Compound & Method & Hole barrier from the film into the substrate [eV] \\
\hline
I4/mmm CaO2(001) on C2/m AlNbO4(001) & ML-r2SCAN+rVV10 with HSE06 band edges & 1.4 \\
SnO2(101) deposited on CaIn2P2(10-10) & ML-r2SCAN+rVV10 with HSE06 band edges & -3.5 \\
Ge2Sb2Te5(0001) deposited on rhombohedral InSe(0001) & ML-r2SCAN+rVV10 with HSE06 band edges & 1.0 \\
P42/nmc HgI2(001) on Pnna SnWO4(100) & ML-r2SCAN+rVV10 with HSE06 band edges & 0.0 \\